Machine-learning estimates for real and hypothetical materials (not calculations)

Formula; Symmetry; Theory; Single-crystal elastic constant C33 [GPa]
Cu2SrP2; I4/mmm, no. 139; ML-r²SCAN; 115
Sc2Re6Si2Ir2Os; Pmm2, no. 25; ML-r²SCAN; 457
Ag4TeO5; C2/c; ML-r²SCAN; 119
Ca2LaSi4Au7; I4/mmm; ML-r²SCAN; 145